Estimates, from a fitted model

# ML-estimated a lattice parameter [angstroms]; ML-estimated Debye temperature [K]; ML-estimated formation enthalpy per atom [eV per atom]; ML-estimated volume modulus [GPa]
R-3 SWO3: 9.47 228 -1.58 26.2
P-3m1 CeSiN: 3.798 394 -1.30 109
R-3m Ca<sub>0.3</sub>Gd<sub>0.7</sub>: 5.895 167 -0.05 26.0
tau-boride Ni<sub>21</sub>Hf<sub>2</sub>B<sub>6</sub>: 11.22 428 -0.36 224
I4/mmm Fe<sub>2</sub>BaSi<sub>2</sub>: 4.066 356 -0.36 70
I4/mmm Sr<sub>0.87</sub>Eu<sub>0.13</sub>As<sub>2</sub>Pd<sub>1.92</sub>: 4.527 261 -0.81 79
Pm-3n Sr3Sb13S4: 7.64 193 -0.58 37.5
P4/mmm Pt<sub>2</sub>IrPb<sub>8</sub>: 7.05 133 -0.13 68
P42/nmc BI: 5.730 183 -0.02 20.8
P-3m1 Cs<sub>3</sub>AgMo<sub>2</sub>O<sub>8</sub>: 6.87 187 -1.96 28.3
P-3m1 MnNa<sub>2</sub>F<sub>6</sub>: 5.726 319 -2.81 29.4
P213 BiIr0.99Rh0.01Se: 6.35 265 -0.37 137
R-3m Gd<sub>0.75</sub>Ce<sub>0.25</sub>Ni<sub>3</sub>: 5.038 302 -0.37 130
P31 CsErF4: 7.64 231 -3.95 38.7
P42/mnm NaVCrF6: 5.872 392 -3.05 57
P4/mmm TmB2BrO4: 5.873 364 -2.89 74
Im-3 Ba<sub>0.89</sub>Rh<sub>0.2</sub>Ir<sub>3.8</sub>P<sub>12</sub>: 8.91 402 -0.76 168
P-4m2 CuZr<sub>2</sub>Al<sub>3</sub>S<sub>2</sub>: 3.742 448 -0.95 111
Pm-3m PdPb: 4.128 159 -0.35 86
Fm-3m AgSn<sub>0.85</sub>Cr<sub>0.15</sub>Se<sub>2</sub>: 6.252 168 -0.35 55
Pm-3m In0.922Ag0.092Pd0.9761Rh0.0099: 3.873 226 -0.58 120
P-3m1 Sr<sub>0.65</sub>Ca<sub>0.35</sub>Al<sub>2</sub>Ge<sub>2</sub>: 4.191 337 -0.45 60
P6<sub>3</sub>/mmc Pb<sub>3</sub>CrCe: 7.67 133 -0.31 53
P6/mmm In<sub>0.89</sub>C<sub>1.96</sub>N<sub>0.04</sub>: 4.000 303 0.41 77